Within ML-HSE06 with spin-orbit coupling where it matters, averaged at 300 K, over all directions, Ca11LaZn2Ge2SbTe15 (P1) (carriers: holes) is found to have a mean hole mass in HSE06 of 0.9 mₑ. Within ML-r²SCAN+U, Rb5PdAuO2 (P4/mmm) is found to have a hole mass of 3.2 m_e. LaCe2GeN5 (I4/mcm) was studied in ML-DFT (r2SCAN), where its hole mass equals 1.0 m_e. Within ML-r²SCAN+rVV10, orthorhombic ordered Cs0.75K0.25I (Cmmm, orthorhombic) is found to have a hole mass of 2.6 m_e. Within ML-r²SCAN+U, monoclinic yttrium aluminum molybdenum oxide (Y2AlMoO6) (P21/c, monoclinic) is found to have a hole mass of 5 m_e. tetragonal cesium aluminum iodide (CsAl4I5) (I4/m, tetragonal) was studied in ML-r²SCAN+rVV10, where its hole mass equals 0.5 m_e. Within ML-r²SCAN+rVV10, rhombohedral yttrium tin bromide (Y2SnBr2) (R-3m, rhombohedral) is found to have a hole mass of 0.8 m_e. Within ML-r²SCAN+rVV10, monoclinic Ge4H16I4Br2O2Pb (P21/c, monoclinic) is found to have a hole mass of 0.9 m_e. trigonal CrInTeO6 (P-31c, trigonal) was studied in ML-DFT (r2SCAN), where its hole mass equals 8 m_e. CaMnO(SeO3) (R-3) was studied in ML-r²SCAN+U, where its hole mass equals 14 m_e. rhombohedral strontium cobalt gallium oxide (Sr3CoGaO6) (R-3c, rhombohedral) was studied in ML-r²SCAN+U, where its hole mass equals 4 m_e. tetragonal lanthanum neodymium aluminum oxide (La3Nd2Al3O12) (P-4m2, tetragonal) was studied in ML-r²SCAN, averaged at 300 K, over all directions, where its mean hole mass equals 2.7 mₑ. orthorhombic SiH2S (Pnna, orthorhombic) was studied in ML-r²SCAN+rVV10, where its hole mass equals 1.9 m_e. Within ML-r²SCAN+rVV10, monoclinic SnBiBS4 (P21, monoclinic) is found to have a hole mass of 1.1 m_e. tetragonal barium lanthanum sulfide (BaLa2S4) (I-42d, tetragonal) was studied in ML-r²SCAN+rVV10, where its hole mass equals 1.3 m_e. monoclinic Li2Ge4BiBr11 (C2/m, monoclinic) was studied in ML-r²SCAN+rVV10, where its hole mass equals 1.2 m_e.